Crystal	Space group	Theory	Valence-band separation E_v1 − E_v2 [eV]
In2Ba3F12	P4/mbm	ML-r2SCAN	0.000
Cu2Sr2S3	C2/m	ML-r2SCAN	0.121
Al2Br2Cr	P-1	ML-r2SCAN+rVV10	0.325
RbFeV2O7	P21/c	ML-r2SCAN	0.000
C6Li2KN3O7	P21/m	ML-r2SCAN+rVV10	0.001
rubidium cadmium chloride	R-3	ML-r2SCAN+rVV10	0.002
CuLa2CsTeS3	Cmcm	ML-r2SCAN+rVV10	0.004
C4H12N2O13Be2	P-1	ML-r2SCAN+rVV10	0.009
GaAgI4	I-4	ML-r2SCAN+rVV10	0.003
C8H13ClN4O3	C2	ML-r2SCAN+rVV10	0.020
Be6Ti2Si19N32	P21	ML-r2SCAN	0.006
zinc indium selenide	I-42m	ML-r2SCAN	0.000
AlBa2NaO4	P21/m	ML-r2SCAN	0.011
Hf3GeO8	P-3m1	ML-r2SCAN	0.036
C14H10FSeOS	P-1	ML-r2SCAN+rVV10	0.331
Fr2USi4O12	R3m	ML-r2SCAN	0.004
Sc3Ag3TiSe8	R-3m	ML-r2SCAN+rVV10	0.004
Rb2Mo3O9(SO3)	P63	ML-r2SCAN	0.000
Si5H9Br3O2	P21/m	ML-r2SCAN+rVV10	0.005
niobium oxyphosphate	Pnma	ML-r2SCAN	0.002
cesium calcium bromide	C2/c	ML-r2SCAN+rVV10	0.002
Y2Ba9S12	C2/m	ML-r2SCAN+rVV10	0.002
FrRbH2	R-3	ML-r2SCAN+rVV10	0.454
GaY3O6	Ia-3	ML-r2SCAN	0.005